monoclinic Nb2Se(100) grown on fcc Cu(111) by ML-r²SCAN+rVV10 => work function of Nb2Se minus that of Cu -0.95 eV